Throughout this document, values are a machine-learned model's estimates of what the named functional would produce, not calculations or measurements. Some random noise has been added.

Surrogate HSE06 predicts the pair binding energy (energy of the isolated neutral defects minus that of the neutral pair) for one S atom in an interstitial position and substitutional In on neighbouring sites in silicon to be 0.38 eV.
The surrogate HSE06 functional places the neutral-interstitial binding energy for the Bi4V complex in Si (Fd-3m) after capturing interstitial Al at about 1.4 eV.
Applied to the Pd interstitial and substitutional F on the Ge site in adjacent positions in the SiGe, ordered as zinc blende (the real alloy is random) lattice, surrogate HSE06 gives the pair binding energy (neutral charge states, negative if unbound) as 2.89 eV.
Estimated pair binding strength (energy by which the neutral pair lies below its separate neutral constituents) for substitutional O on the Ge site next to the Si monovacancy in SiGe (surrogate HSE06): about 1.90 eV.
Property: defect-pair binding energy (all species neutral, positive for attraction); system: a defect pair in SiGe (F-43m) with one Hf atom in place of a host Si atom next to substitutional Sr on the Si site; surrogate HSE06 value: about 1.25 eV.
For an extra C atom between lattice sites bound to a dopant-vacancy complex of composition TeV in Ge (Fd-3m), surrogate HSE06 gives the neutral-interstitial binding energy as about 3.2 eV.
Q: What is the surrogate HSE06 defect binding energy (pair and separate parts all uncharged, positive means bound) for Br on the Ge sublattice and a vacancy left by a missing Si atom on neighbouring sites in SiGe, ordered as zinc blende (the real alloy is random)? A: 3.05 eV.
For reference, the surrogate HSE06 cluster binding energy (isolated neutral vacancy and dopants minus the neutral cluster) for a vacant site bordered by one B and two As in substitutional positions in silicon is 4.8 eV.
If you need the pair dissociation energy (energy needed to split the neutral pair into isolated neutral defects) for the Ni_i defect as a nearest neighbour of the Cu_i defect in silicon, surrogate HSE06 gives 0.5 eV.
The table lists the surrogate HSE06 interstitial binding energy (relative to the existing neutral cluster and a distant neutral interstitial, positive if bound) for the defect in Si (Fd-3m) made by adding interstitial Ru to a single Mg3V defect as 1.9 eV.
The predicted pairing energy (isolated neutral defects minus neutral pair, positive if bound) for the first-neighbour pair formed by the F-on-Ge substitution and one F atom in place of a host Ge atom in Ge, using surrogate HSE06, is about 2.0 eV.
